None of the values below was calculated or measured; each is a machine-learned estimate of what the named method would yield. Some random noise has been added.

Our ML-predicted DFT-r2SCAN estimate of the dopant segregation energy for the Zr₅Ge₃/Si (111) interface with one Cl atom in an interstitial position (remark: an idealized interface) is -4.30 eV.
Our ML-predicted DFT-r2SCAN estimate of the interfacial dopant segregation energy for a single O interstitial at the interface between YRh₂ and Si (100) (remark: an idealized interface) is -0.6 eV.
For the segregation energy (negative when the best interface site is more stable than a site inside the semiconductor) for a single Se atom replacing Si in the interfacial region of Na/SiGe (110) (remark: an idealized interface), the ML-predicted DFT-r2SCAN value is about -3.0 eV.
When one Mo atom in an interstitial position at the boundary between SiGe (110) and a film of Ti₅Ge₃ (remark: an idealized interface) is treated with ML-predicted DFT-r2SCAN, the interfacial segregation energy is -1.74 eV.
The value we adopt for the ML-predicted DFT-r2SCAN best-site segregation energy (interface minus semiconductor interior) of a single Ni interstitial at an interface site in the amorphous HfO₂/Si₃Ge (001) stack (remark: an idealized interface; a learned potential made the glass) is 0.10 eV.
Within ML-predicted DFT-r2SCAN, the best-site segregation energy (interface minus semiconductor interior) for a single Pd interstitial at the interface of NiP₃ on Si (110) (remark: an idealized interface) comes to -1.5 eV.
Density functional theory with ML-predicted DFT-r2SCAN puts the bulk-to-interface transfer energy (dopant energy at the best interface site minus that in the semiconductor) for a substitutional C atom at an interface site in the Yb/Ge (110) stack (remark: an idealized interface) at -0.8 eV.
We consider LaCu₂ on Si (100) with the Fe interstitial at the interface (remark: an idealized interface), for which the ML-predicted DFT-r2SCAN interface segregation energy (referenced to the dopant inside the semiconductor, negative if the best interface site attracts it) is about -2.0 eV.
ML-predicted DFT-r2SCAN | the Sb-on-Si substitution at the interface of Si (111) with an overlayer of Os (hcp) (remark: an idealized interface) | energy of segregation (dopant at the optimal interface site minus dopant in the semiconductor) | -0.4 eV
Applied to Se on a host lattice site sitting between the PtGa₂ film and the Ge (111) surface (remark: an idealized interface), ML-predicted DFT-r2SCAN gives the best-site segregation energy (interface minus semiconductor interior) as about -1.7 eV.
When Y₃Si₅ on Ge (111) with B at an interstitial site at the interface (remark: an idealized interface) is treated with ML-predicted DFT-r2SCAN, the interfacial segregation energy (energy at the preferred interface site, taking the semiconductor interior as zero) is about -3.4 eV.
Here the dopant segregation energy (positive if the dopant prefers the semiconductor interior to every interface site) for interstitial Zn at the interface of Si (111) with an overlayer of CoSi (FeSi type) (remark: an idealized interface) is given by ML-predicted DFT-r2SCAN as about -2.2 eV.
